Properties predicted by machine learning (not calculations).

CsAl5S8 [C2] by ML-r2SCAN+rVV10 and r2SCAN → maximum thickness-shear electromechanical coupling coefficient k² 2.0 %
wurtz-stannite Cu2CdSiSe4 by ML-r2SCAN → maximum thickness-shear electromechanical coupling coefficient k² 0.7 %
HfGeO4 [P1] by ML-r2SCAN → maximum thickness-shear electromechanical coupling coefficient k² 2.4 %
AgAl5Se8 [P-42m] by ML-r2SCAN+rVV10 and r2SCAN → maximum thickness-shear electromechanical coupling coefficient k² 0.9 %
CaBi2Ga2O7 [C2] by ML-r2SCAN → maximum thickness-shear electromechanical coupling coefficient k² 6.3 %
NaBi5Se8 [P-43m] by ML-r2SCAN+rVV10 and r2SCAN → maximum thickness-shear electromechanical coupling coefficient k² 0.9 %
CuZnV4O12 [C2] by ML-r2SCAN+U and HSE06 → maximum thickness-shear electromechanical coupling coefficient k² 1.0 %
MgGa2S4 [I-4] by ML-r2SCAN+rVV10 and r2SCAN → maximum thickness-shear electromechanical coupling coefficient k² 2.4 %
SbAs3Te6 [R3m] by ML-r2SCAN+rVV10 and r2SCAN → maximum thickness-shear electromechanical coupling coefficient k² 3.4 %
ordered Mg0.75Zn0.25Te [Pmn21] by ML-r2SCAN+rVV10 and r2SCAN → maximum thickness-shear electromechanical coupling coefficient k² 1.4 %
LaScO2(CN2) [P3m1] by ML-r2SCAN → maximum thickness-shear electromechanical coupling coefficient k² 2.0 %
Gd3Y3Sb2O14 [P3m1] by ML-r2SCAN → maximum thickness-shear electromechanical coupling coefficient k² 1.0 %